Surrogate-model predictions

BN in F-43m, Ru migration by the interstitial mechanism, zinc-blende, charge 0
functional: estimated HSE
migration barrier: 1.89 eV

ZnO, migration of the Ni interstitial, +1 charge state
functional: ML-HSE
migration barrier: 0.41 eV

SiC in F-43m, #216, migration of the Bi interstitial, 3C, +2 charge state
functional: ML-predicted HSE
migration barrier: 2.87 eV

HfO2 in Pca21, #29, migration of the Sc interstitial, polar orthorhombic, +3 charge state
functional: estimated r²SCAN
migration barrier: 2.46 eV